Values estimated by a neural network for possibly hypothetical materials (not calculations)

[ML-r2SCAN] Nb6C5O2 (R-3m): predicted band gap = 0.00 eV
[ML-r2SCAN] Ta4Mn15Nb6Si3P2 (P4mm): predicted band gap = 0.00 eV
[ML-r2SCAN+U] AuF3 (Pmma): predicted band gap = 1.71 eV
[ML-r2SCAN] BiGdIrO6 (P4_2nm): predicted band gap = 0.06 eV
[ML-r2SCAN+U] Li7Mn5O12 (P-1): predicted band gap = 1.52 eV
[ML-r2SCAN] La3Cd3Pt8 (Pmmm): predicted band gap = 0.00 eV
[ML-r2SCAN] Pd9PtP2 (P4/mmm): predicted band gap = 0.00 eV
[ML-r2SCAN] Hf4InN3 (P6_3/mmc): predicted band gap = 0.00 eV